Pb(111)/KBr(110) interface by ML-r²SCAN+rVV10 with HSE06 band edges -> electron barrier height 2.38 eV
In2Sn3Bi2 [#58] by ML-r²SCAN+rVV10 -> bulk modulus B 40.9 GPa
Ni2Al2B (021) [#63] by ML-DFT (r2SCAN) -> surface energy γ 1.73 J m-2
elemental antimony (Sb) [#166], dilute solid solution of indium by ML-r²SCAN+rVV10 -> enthalpy of solution from the pure element 0.12 eV